Surrogate-model predictions

At the surrogate r2SCAN+rVV10 level, the cubic lanthanum antimonide (100)/hexagonal Pt2Si3(0001) interface shows a work of separation of 1.91 J/m².
According to surrogate r2SCAN+rVV10, the tetragonal CoPt(001)/cubic indium phosphide (100) interface (remark: this method failed a lab check: work of separation) has a work of separation of 3.39 J/m².